SrZn7Ga7Cu9Au18 (Cm); ML-r2SCAN; VLT (10 nm film) 26.2 %
BaIn$_{9}$Mn$_{2}$ (P6/mmm); ML-r2SCAN; VLT (10 nm film) 17.0 %
Hf$_{6}$MgZr$_{5}$ (Immm); ML-r2SCAN; VLT (10 nm film) 25.5 %
Ag$_{4}$Sr$_{3}$Zn$_{4}$ (C2/m); ML-r2SCAN; VLT (10 nm film) 40.0 %
Ga$_{3}$PdSi$_{2}$Y$_{3}$ (P$\bar{6}$2m); ML-r2SCAN; VLT (10 nm film) 19.0 %
Ca$_{4}$La$_{2}$Sc (R$\bar{3}$m); ML-r2SCAN; VLT (10 nm film) 38.2 %
Y2Ag2Si3 (Cmcm); ML-r2SCAN; VLT (10 nm film) 22.1 %
PtV$_{15}$ (Pm$\bar{3}$m); ML-r2SCAN; VLT (10 nm film) 18.0 %
AgMnTe$_{4}$Zn$_{2}$ (I$\bar{4}$2m); ML-r2SCAN; VLT (10 nm film) 79.7 %
C$_{2}$PY$_{3}$ (P6$_{3}$/mmc); ML-r2SCAN; VLT (10 nm film) 42.9 %
In$_{2}$Nb$_{6}$P$_{3}$S$_{6}$ (P$\bar{6}$2m); ML-r2SCAN; VLT (10 nm film) 31.5 %
Mn$_{2}$NRuZn (P4/mmm); ML-r2SCAN; VLT (10 nm film) 24.0 %
HfRhTa$_{6}$ (Amm2); ML-r2SCAN; VLT (10 nm film) 21.9 %
FeIr$_{18}$Sc$_{15}$Y$_{3}$Zr$_{3}$ (Cmmm); ML-r2SCAN; VLT (10 nm film) 35.6 %
Au$_{12}$Nb$_{6}$Pt$_{2}$Si$_{3}$ (Cmmm); ML-r2SCAN; VLT (10 nm film) 21.5 %
B$_{2}$Ni$_{5}$Y (Immm); ML-r2SCAN; VLT (10 nm film) 21.2 %
Be12V10Cu3 (I4/mmm); ML-r2SCAN; VLT (10 nm film) 19.5 %
ordered LaSb$_{0.8}$As$_{0.2}$ (I4/mmm); ML-r2SCAN+rVV10; VLT (10 nm film) 40.8 %
AlCaGa$_{2}$Sn (I4mm); ML-r2SCAN; VLT (10 nm film) 13.6 %
Cu$_{3}$Ni$_{4}$Ti$_{2}$ (P$\bar{3}$m1); ML-r2SCAN; VLT (10 nm film) 16.8 %
Cu$_{2}$InLa (R$\bar{3}$m); ML-r2SCAN; VLT (10 nm film) 37.5 %
Nb4Co3Si2Ir3 (P63/mmc); ML-r2SCAN; VLT (10 nm film) 15.2 %
CdSc (Pm$\bar{3}$m); ML-r2SCAN; VLT (10 nm film) 33.4 %
Ag$_{3}$Ba$_{2}$Pt$_{4}$Si$_{7}$Sr$_{4}$ (P$\bar{4}$m2); ML-r2SCAN; VLT (10 nm film) 44.6 %